ML-r2SCAN+rVV10 predicts that amorphous Pd58Si18Hf14La10 oxide (remark: a learned potential made the glass) has an E of 80 GPa.
ML-PBEsol gives monoclinic Zr2USr3N6 (111) in C2/m, monoclinic an electron work function of 2.39 eV.
ML-DD-RSH-CAM gives interstitial H in HfW2O8 in P213 (remark: further charges may be stable) a (+1/0) level relative to the valence band maximum of 5.11 eV.
ML-r²SCAN gives tetragonal Zn3MgSe4 in I-42m, tetragonal a hole eff. mass of 0.82 m0.
ML-r2SCAN+rVV10 predicts that orthorhombic HgBaSe2 in Pmc2_1, orthorhombic has a predicted energy band gap of 1.05 eV.
ML-r2SCAN+rVV10 with HSE06 band edges gives Re(0001) deposited on lithium metasilicate-type Li2SiO3(100) an electron Schottky barrier of 3.11 eV.
ML-HSE06 predicts that tetragonal ScSr2BaO4F (112) in I4/mcm, tetragonal (from the bulk band edges) has an ionization energy of 4.16 eV.
ML-r2SCAN with hybrid band edges predicts that a-B0.9Sc0.1O1.5 on GaN (remark: a learned potential made the glass; this method failed a lab check) has an electron tunneling barrier of 4.42 eV.
ML-r2SCAN+rVV10 with HSE06 band edges predicts that monolayer MoSSe (Se side down) on Mg(0001) (remark: this method failed a lab check) has an electron Schottky barrier of 0.59 eV.
ML-PBEsol predicts that tetragonal Co2YB2 in I4/mmm, tetragonal has a predicted energy band gap of 0.00 eV.
ML-r²SCAN predicts that tetragonal Mg3Si10Ge7As8 in I-42d, tetragonal (temperature: 300) has an isotropic average of the lattice thermal conductivity tensor at 300 K without isotopic disorder (phonon Boltzmann equation, r2SCAN meta-GGA) of 15.0 W/m·K.
ML-r²SCAN predicts that cubic InScBa2O6 in Fm-3m, cubic has a plasma energy of 2.23 eV.
ML-r²SCAN gives monoclinic Cu5Mn3Dy2 (100) in C2, monoclinic an E_surf of 1.47 J/m².
ML-r2SCAN+rVV10 gives a neutral vacancy on the S sublattice (VS) in rhombohedral Sr6CaP4Pd3S4 in R-3m, rhombohedral (sulfur chemical potential at its upper limit) an energy of formation of 5.17 eV.
ML-r2SCAN+U gives orthorhombic Mo3TaCs8O16 in Cmm2, orthorhombic (remark: without LO-TO splitting) a highest Γ-point phonon frequency of 942 cm⁻¹.
ML-r2SCAN+rVV10 gives amorphous Ta59Ti41 oxide (remark: a learned potential made the glass) an E of 99 GPa.